Estimates from a network trained on simulations.

According to ML-r²SCAN, AlAuPtRh (Pmmm, no. 47) has a small-sphere absorption in water over the 700–1350 nm range of 5.1 μm²/μm³.

According to ML-r²SCAN, CoFeGe2 (P6/mmm, no. 191) has a localized surface plasmon resonance quality factor −ε1/ε2 at 633 nm of 0.1.

At the ML-r²SCAN level, GaNiPdPt5Si2Sr2 (Amm2, no. 38) shows a resistivity–mean free path product (ρλ) of 22 ×10⁻¹⁶ Ω m².

According to ML-r2SCAN+rVV10 shifted to the HSE06 gap, Sb7Te2H12C7Cl2 (C2/c) has a direct absorption coefficient at 589 nm of 7 per μm.

According to ML-r²SCAN, Au9CaCu2 (P4/mnc, no. 128) has an ωp,min of 4.9 eV.

According to ML-r2SCAN+rVV10, a rubidium azide (100)/bismuth oxyiodide (001) stack has a dipole-induced potential shift at the interface of 0.0 eV.

At the ML-r²SCAN level, AuCoCu2Sc4 (P-6, no. 174) shows an E-modulus of 101 GPa.

According to ML-r2SCAN+SOC, Zn2FeUO6 (P21/c) has a CB spin-splitting coefficient α of 0.000 eV Å.

According to ML-r²SCAN, Mg2Rh (Fm-3m, no. 225) has a B/G of 2.4.

According to ML-HSE06, Sr2MnPtO6 (P2/c) has a saturation magnetization of 0.01 T.

At the ML-r2SCAN+rVV10 level, Rb2PbCl8 (C2/m) shows a predicted band gap including spin-orbit coupling of 1.8 eV.

According to ML-r2SCAN+rVV10, La4Mg2NNb (P2/m, no. 10) has a Re(ε) at 633 nm of -6.

At the ML-r²SCAN level, Ca2LaTi3Zn3Pt6 (R3m) shows a small-sphere absorption in water over the 400–700 nm range of 17 μm²/μm³.

At the ML-r2SCAN+U shifted to the HSE06 gap level, CuNiO6S2 (C2/c, no. 15) shows a zero-frequency electronic birefringence Δn(0) of 0.22.

According to ML-r2SCAN+rVV10, I41/amd Mo2N(100) on Pmmn Cu3Al(001) has a contact potential of -0.7 eV.

At the ML-r2SCAN with HSE06 band edges level, the point defect H_i in BFN2Sr2 (Pnma, no. 62) (in the growth environment that most promotes this defect) (remark: further charges may be stable) shows an E_f(q = +1, EF = E_VBM) of -0.8 eV.